Estimates for ideal, clean interfaces

Within estimated r²SCAN+rVV10, hexagonal Mo$_{2}$GaC(10$\bar{1}$2)/hexagonal Nb$_{2}$AlC(10$\bar{1}$0) is found to have a work of separation of 4 J m-2. P4/nmm ZrS(001) on Pbam Pb3O4(100) was studied in estimated r²SCAN+rVV10 (remark: this method failed a lab check: work of separation), where its work of separation equals 1.3 J m-2. P-6m2 NbN(10-10) on Pa-3 MgSe2(100) was studied in estimated r²SCAN+rVV10 (remark: this method failed a lab check: work of separation), where its work of separation equals 0.5 J m-2. Within estimated r²SCAN+rVV10, tetragonal ZnF$_{2}$(101)/cubic BAs(111)A is found to have a work of separation of 0.6 J m-2. Within estimated r²SCAN+rVV10, tetragonal V$_{3}$B$_{2}$(100)/perovskite Ti$_{3}$AlN(110) is found to have a work of separation of 5 J m-2. cubic YPd$_{3}$(100)/rock-salt NiO(100) was studied in estimated r²SCAN+rVV10 (remark: this method failed a lab check: work of separation), where its work of separation equals 1.7 J m-2. Within estimated r²SCAN+rVV10, orthorhombic Ca$_{2}$Si(001)/tetragonal PbTiO$_{3}$(100) is found to have a work of separation of 2.1 J m-2. Fm-3m Cu(100) on Pbca ZnAs(001) was studied in estimated r²SCAN+rVV10 (remark: this method failed a lab check: work of separation), where its work of separation equals 1.8 J m-2. tetragonal Ti$_{5}$Te$_{4}$(110)/FeB-type ZrGe(001) was studied in estimated r²SCAN+rVV10, where its work of separation equals 1.3 J m-2. Within estimated r²SCAN+rVV10, cubic CaF$_{2}$(111)/wurtz-stannite Cu$_{2}$CdSiSe$_{4}$(010) is found to have a work of separation of 0.3 J m-2. hexagonal WC(10$\bar{1}$0)/orthorhombic Y$_{3}$Ge$_{5}$(001) was studied in estimated r²SCAN+rVV10, where its work of separation equals 2.9 J m-2. Within estimated r²SCAN+rVV10, Cd(0001) on LaAlO3(10−14) (rhombohedral perovskite structure) (remark: this method failed a lab check: a work of adhesion's change between two substrates) is found to have a work of separation of 0.6 J m-2. Fd-3m HfMo2(100) on Pna21 MgGeN2(010) was studied in estimated r²SCAN+rVV10 (remark: this method failed a lab check: work of separation), where its work of separation equals 3.7 J m-2. Cu(111) on SiO2(100) (rutile structure) was studied in estimated r²SCAN+rVV10 (remark: this method failed a lab check: a work of adhesion's change between two substrates), where its work of separation equals 0.4 J m-2. β-Mo$_{2}$N(101)/α-Al(111) was studied in estimated r²SCAN+rVV10, where its work of separation equals 4.6 J m-2. ZnTiO$_{3}$(0001) with a CuZn(110) overlayer was studied in estimated r²SCAN+rVV10 (remark: this method failed a lab check: a work of adhesion's change between two substrates), where its work of separation equals 1 J m-2. Within estimated r²SCAN+rVV10, Pnma CaSnO3(001) on Cmcm DyCl3(001) is found to have a work of separation of 0.7 J m-2. Within estimated r²SCAN+rVV10, cubic SrTiO$_{3}$(100)/tetragonal InGaP$_{2}$(100) [zincblende (110)] is found to have a work of separation of 0.8 J m-2. Within estimated r²SCAN+rVV10, cubic SrTl(111)/cubic Ir(100) is found to have a work of separation of 3.3 J m-2. Within estimated r²SCAN+rVV10, I4/mcm Ba3SiO5(112) on I41/amd TiO2(101) is found to have a work of separation of 1 J m-2. Within estimated r²SCAN+rVV10, R-3m CsICl2(01-12) on P-3m1 HfS2(0001) is found to have a work of separation of 0.2 J m-2. Within estimated r²SCAN+rVV10, P63/mmc AuSn(0001) on I-4 Ni3P(110) is found to have a work of separation of 2.1 J m-2. polar orthorhombic hafnia-type ZrO$_{2}$(210) with a Ti(0001) overlayer was studied in estimated r²SCAN+rVV10 (remark: this method failed a lab check: a work of adhesion's change between two substrates), where its work of separation equals 2.5 J m-2. Within estimated r²SCAN+rVV10, P-6m2 MoP(10-11) on I41/amd Mg2NF(100) (remark: this method failed a lab check: work of separation) is found to have a work of separation of 1.4 J m-2.